Estimates, from a fitted model

We study Mg2Rb2BaSi2, whose ML-estimated modulus of rigidity is 14 gigapascals.